{"formula": "CaLaPdGa", "sg": "Amm2", "case": "(111) surface", "xc": "ML-r2SCAN", "vacuum work function [eV]": 3.06}
{"formula": "C22H20Br2Rh4O6S2", "sg": "P-1", "xc": "ML-r²SCAN+rVV10", "valence-band hole effective mass [m_e]": 9.6}
{"formula": "a-Al0.56La0.44O1.306N0.129", "xc": "ML-r²SCAN+rVV10", "remark": "a learned potential made the glass", "formation energy [eV atom⁻¹]": -3.27}
{"formula": "Pt(111) in contact with B-terminated MgB2(10−14)", "xc": "ML-r²SCAN+rVV10", "remark": "this method failed a lab check", "interfacial work of separation [J/m²]": 3.65}
{"formula": "a-Si0.52Al0.48O1.112N0.432", "xc": "ML-HSE06", "remark": "a learned potential made the glass", "predicted electronic gap counting tail states [eV]": 4.53}
{"formula": "a-As37Se32S31", "xc": "an ML model of a learned potential", "mass density (ρ) [g/cm³]": 3.61}
{"formula": "BeSm3 (10-12) surface", "sg": "P63/mmc, no. 194", "xc": "ML-r2SCAN", "vacuum work function [eV]": 2.91}
{"formula": "Eu2H3Br", "sg": "P-3m1", "case": "(0001) surface", "xc": "ML-r2SCAN", "surface energy per unit area [J/m²]": 0.42}
{"formula": "Zr2Bi2Se4S3", "sg": "Cmmm", "xc": "ML-r²SCAN+rVV10", "remark": "without LO-TO splitting", "highest phonon wavenumber at q = 0 (without LO–TO splitting) [cm-1]": 322}
{"formula": "ordered Ge0.1Sn0.9O2", "sg": "C2/m, no. 12", "case": "(Sn_Ge + Ge_Sn) defect complex, charge: 0", "xc": "ML-r2SCAN", "energy required to interchange two atoms on nearby lattice sites [eV]": -0.14}
{"formula": "lead selenite (PbSeO3)", "sg": "P41, no. 76", "xc": "ML-r2SCAN", "average linear thermal expansion coefficient at room temperature [×10⁻⁶ K⁻¹]": 16.8}
{"formula": "MnAuBi3", "sg": "P21/m", "case": "Au and Mn on each other's sites, charge: 0", "xc": "ML-r2SCAN", "energy required to interchange two atoms on nearby lattice sites [eV]": 0.33}
{"formula": "amorphous Ge25Te75", "xc": "ML-r²SCAN+D3", "remark": "a learned potential made the glass", "formation energy [eV atom⁻¹]": 0.08}
{"formula": "monolayer ZrNCl/Ti3C2Cl2", "xc": "ML-r²SCAN+rVV10 with HSE06 band edges", "remark": "this method failed a lab check", "n-SBH [eV]": 0.25}
{"formula": "C14H14BrNO4", "sg": "P21, no. 4", "xc": "ML-r²SCAN+rVV10", "CBM effective mass [m_e]": 8.6}
{"formula": "CdGeNa2O2Te2", "sg": "C2, no. 5", "case": "F substitutional on O, in the growth that favours it most", "xc": "ML-r²SCAN+rVV10 with HSE06 band edges", "remark": "further charges may be stable", "formation energy with the Fermi level at midgap [eV]": 1.06}